Properties predicted by machine learning (not calculations).

Within ML-r2SCAN with spin–orbit coupling, Re₂AsI₆F₅ (#15) is found to have a spin splitting of the valence band of 0.00 meV.